ML-r2SCAN+D4 gives the (013) surface of Li₂CrO₂ (space group Immm) an ionization potential (IP) of 2.77 eV.